ML-r2SCAN+U and HSE06 gives tetragonal BaMnSi2TeO7 [P-42_1m, No. 113] a maximum thickness-shear electromechanical coupling coefficient k² of 2.3 %.
ML-r2SCAN+U and HSE06 gives triclinic Zr2V2O7 [P1, No. 1] a maximum thickness-shear electromechanical coupling coefficient k² of 2.6 %.
ML-r2SCAN+rVV10 and r2SCAN gives tetragonal MgHg2Ba2Se5 [I-4m2, No. 119] a maximum thickness-shear electromechanical coupling coefficient k² of 3.4 %.
ML-r²SCAN predicts that Na2STeO7 [Ama2] has a maximum thickness-shear electromechanical coupling coefficient k² of 6.7 %.
ML-r²SCAN predicts that orthorhombic Y2Lu2GeS8 [Cmc2_1, No. 36] has a maximum thickness-shear electromechanical coupling coefficient k² of 3.6 %.
ML-r²SCAN predicts that tetragonal Y3HfGe6C2N15 [P4bm, No. 100] has a maximum thickness-shear electromechanical coupling coefficient k² of 1.3 %.
ML-r2SCAN+U and HSE06 predicts that rhombohedral CrTa3(PO4)6 [R3, No. 146] has a maximum thickness-shear electromechanical coupling coefficient k² of 0.2 %.
ML-r2SCAN+rVV10 and r2SCAN predicts that trigonal Be5S4Se [P3m1, No. 156] has a maximum thickness-shear electromechanical coupling coefficient k² of 1.3 %.
ML-r2SCAN+U and HSE06 predicts that hexagonal Sr4Mn3O3(BO3)3(CO3) [P6_3, No. 173] has a maximum thickness-shear electromechanical coupling coefficient k² of 0.4 %.
ML-r²SCAN gives cubic Zn4Sb6O12Se [I-43m, No. 217] a maximum thickness-shear electromechanical coupling coefficient k² of 0.6 %.
ML-r²SCAN predicts that In4SnS8 [R3m] has a maximum thickness-shear electromechanical coupling coefficient k² of 0.5 %.
ML-r²SCAN gives orthorhombic BaGeWO6 [Fdd2, No. 43] a maximum thickness-shear electromechanical coupling coefficient k² of 2.9 %.
ML-r²SCAN gives orthorhombic SrLaAlTaO5N [Imm2, No. 44] a maximum thickness-shear electromechanical coupling coefficient k² of 2.6 %.
ML-r²SCAN predicts that tetragonal RbGdTiO4 [P-42_1m, No. 113] has a maximum thickness-shear electromechanical coupling coefficient k² of 0.3 %.
ML-r²SCAN predicts that trigonal BaSnTeO6 [P312, No. 149] has a maximum thickness-shear electromechanical coupling coefficient k² of 0.7 %.
ML-r2SCAN+rVV10 and r2SCAN predicts that tetragonal Sr4SbPO [I4mm, No. 107] has a maximum thickness-shear electromechanical coupling coefficient k² of 1.9 %.
ML-r²SCAN gives Ga4Gd6O15 [R3] a maximum thickness-shear electromechanical coupling coefficient k² of 1.2 %.
ML-r²SCAN predicts that rhombohedral CuSiAsS [R3m, No. 160] has a maximum thickness-shear electromechanical coupling coefficient k² of 0.3 %.
ML-r2SCAN+rVV10 and r2SCAN predicts that GeO [Pmn21] has a maximum thickness-shear electromechanical coupling coefficient k² of 3.7 %.
ML-r²SCAN gives monoclinic FePtSb2Te2 [P2_1, No. 4] a maximum thickness-shear electromechanical coupling coefficient k² of 0.3 %.
ML-r²SCAN predicts that tetragonal SrHfTa2O8 [I-4m2, No. 119] has a maximum thickness-shear electromechanical coupling coefficient k² of 0.3 %.
ML-r²SCAN predicts that orthorhombic Ba4Ra2Np3N9 [Amm2, No. 38] has a maximum thickness-shear electromechanical coupling coefficient k² of 4.5 %.
ML-r2SCAN+rVV10 and r2SCAN predicts that triclinic ZnInAlTe2Se2 [P1, No. 1] has a maximum thickness-shear electromechanical coupling coefficient k² of 0.8 %.
ML-PBEsol+U gives triclinic Ba2La2Se5 [P1, No. 1] a maximum thickness-shear electromechanical coupling coefficient k² of 1.4 %.
ML-r2SCAN+rVV10 and r2SCAN gives monoclinic Ga2SiTe5 [Cc, No. 9] a maximum thickness-shear electromechanical coupling coefficient k² of 0.7 %.
ML-r2SCAN and HSE06 gives OSe [F-43m] a maximum thickness-shear electromechanical coupling coefficient k² of 13.4 %.
ML-r²SCAN predicts that tetragonal Y3Sn6N11 [P4bm, No. 100] has a maximum thickness-shear electromechanical coupling coefficient k² of 2.1 %.
ML-r²SCAN gives orthorhombic CaZnS2 [Pmc2_1, No. 26] a maximum thickness-shear electromechanical coupling coefficient k² of 21.2 %.
ML-r²SCAN gives orthorhombic In2Fe2GeS8 [Cmc2_1, No. 36] a maximum thickness-shear electromechanical coupling coefficient k² of 0.9 %.
ML-r2SCAN+rVV10 and r2SCAN predicts that SrMg2BiSb [P3m1] has a maximum thickness-shear electromechanical coupling coefficient k² of 0.0 %.
ML-r2SCAN+U and HSE06 predicts that orthorhombic Y5S2O12 [Pmn2_1, No. 31] has a maximum thickness-shear electromechanical coupling coefficient k² of 3.0 %.
ML-r²SCAN gives trigonal Li2SnF6 [P321, No. 150] a maximum thickness-shear electromechanical coupling coefficient k² of 1.0 %.